Machine-learning estimates, not calculations

The (Li_Zn–Nᵢ) defect complex in wurtzite OZn was studied in ML-hybrid DFT (HSE06), where its binding energy (positive if they attract) (Li_Zn(-1) + N_i(+1) → Li_Zn–N_i(0)) equals 1.3 eV.
Within surrogate hybrid DFT (HSE06), the (Cuᵢ–Kᵢ) defect complex in diamond cubic Si is found to have a binding energy (positive if they attract) (Cu_i(0) + K_i(+1) → Cu_i–K_i(+1)) of 0.19 eV.
Within surrogate hybrid DFT (HSE06), migration of the Al_Zr–V_Zr pair in tetragonal O₂Zr (q = -5) is found to have a migration barrier of 2.65 eV.
Within surrogate hybrid DFT (HSE06), the (As_Si–Sb_Si) defect complex in sinoite (N₂OSi₂) is found to have a binding energy (positive if they attract) (between neutral defects) of 2.27 eV.
Migration of the N_O–V_O pair in α-quartz GeO₂ (q = +3) was studied in ML-hybrid DFT (HSE06), where its migration barrier equals 2.54 eV.
Cd on Si's site next to interstitial Na in alpha-quartz SiO2 (P3221) was studied in ML-hybrid DFT (HSE06), where its binding energy (positive if they attract) (Fermi level at the valence band's top) equals 0.09 eV.
Within estimated hybrid DFT (HSE06), the (Al_Si–Hfᵢ) defect complex in HfO₄Si (I4₁/amd) is found to have a binding energy (positive if they attract) (Fermi level at the valence band's top) of 1.59 eV.
The (B_Al–Si_Al) defect complex in zinc-blende AlAs was studied in estimated hybrid DFT (HSE06), where its binding energy (positive if they attract) (between neutral defects) equals -0.01 eV.